Estimates for ideal, clean interfaces

With estimated r2SCAN+rVV10, we obtain for Nb₂AlC(0001) with a TiSi₂(010) (Cmcm) overlayer an ideal work of separation of 4.63 J m⁻².
With estimated r2SCAN+rVV10, we obtain for Sc(0001)/ReB₂(101̄0) (rhenium diboride structure) (remark: this method has passed no lab check, and failed one on pairs that react) an ideal work of separation of 5 J m⁻².
Calculations on LaRhO₃(001) with a Ca₄Sb₂O(001) overlayer with estimated r2SCAN+rVV10 yield an ideal work of separation of 1.44 J m⁻².
With estimated r2SCAN+rVV10, we obtain for Ca₂AsI(101̄4) with a Si(100) overlayer an ideal work of separation of 1.03 J m⁻².
With estimated r2SCAN+rVV10, we obtain for Hf₃Si₂(100) with a Sr(0001) overlayer an ideal work of separation of 1.66 J m⁻².
With estimated r2SCAN+rVV10, we obtain for LaMg(100) with a NbB(010) overlayer an ideal work of separation of 2.72 J m⁻².
With estimated r2SCAN+rVV10, we obtain for InGaAs₂(100) [zincblende (110)] with a RbYS₂(101̄4) overlayer an ideal work of separation of 0.53 J m⁻².
Calculations on BaF₂(111) with a Cr₅B₃(112) overlayer with estimated r2SCAN+rVV10 (remark: this method failed a lab check: work of separation) yield an ideal work of separation of 1.01 J m⁻².
With estimated r2SCAN+rVV10, we obtain for ZnFe₂O₄(110) with a LaLuO₃(100) overlayer an ideal work of separation of 2.68 J m⁻².
With estimated r2SCAN+rVV10, we obtain for Fd-3m ZrW2(110) on I-42d CuAlS2(110) (remark: this method failed a lab check: work of separation) an ideal work of separation of 2.78 J m⁻².
Calculations on Ti₂GaC(0001) with a NbGa₃(001) overlayer with estimated r2SCAN+rVV10 yield an ideal work of separation of 4.36 J m⁻².
Calculations on BaCeO₃(010) with a VP(101̄0) overlayer with estimated r2SCAN+rVV10 (remark: this method failed a lab check: work of separation) yield an ideal work of separation of 0.95 J m⁻².